Estimates, from a fitted model

For each compound: ML-estimated shear modulus [gigapascals]; ML-estimated highest phonon frequency [cm⁻¹]; ML-estimated bulk modulus [gigapascals]; ML-estimated Young's modulus [GPa]; ML-estimated average volume per atom [Å³]
Ba₀.₄₂Ni₄Sb₉.₉₅Sn₂.₀₅ 42.2 220 79 110 23
Si₀.₈Al₀.₂O₁.₉₇₂H₀.₀₁₆ 41.5 1263 70 100 13.8
HfC₂ 127 1122 216 300 11.0
Fe₂Er₂SrS₇ 28.6 383 64 73 22
Al₂Nd₂SrS₇ (space group I4/mmm) 35.0 451 67 90 22
TiPTe3 19.0 436 33.8 48 27
Mg₀.₉₇Mn₀.₀₃O₂H₂ 36.7 3985 41.1 90 8.2
Cu₀.₆₁Al₂.₁₆Fe₀.₁O₄ 104 840 208 270 9.4
Al₀.₉₇Fe₀.₀₃HO₂ 103 2114 136 250 7.6
CInSbZr₃ 70 485 126 170 19.3
SiFe₂Sn 67 377 124 180 14.3
In₄ErAs₂ 28.0 199 55 71 25
Li7Fe3O8 55 697 94 140 9.4
BaNb6S8 53 403 100 130 19.4
Hf₃O₂ 110 455 212 270 13.9
PdCoCr 78 256 171 210 13.0
Ti3Si0.24Ge0.76C2 133 678 181 320 12.2
Fe₂Pd₁₀Ho 59 226 174 160 15.1
TaCs₂Cl₇ 5.5 355 10.0 14 31
CuInBaSe₃ 21.2 214 41.8 55 27
Ba₂TeSiO₆ 31.4 952 58 80 16.5
Li0.92Ni0.08 5.8 386 16.1 14 19.0
Sr₁₀.₉₂Ce₀.₀₈Be₂Si₁₀ 31.8 485 47.1 74 27
Hg₂CdI₄Br₂ 6.4 208 13.7 17 37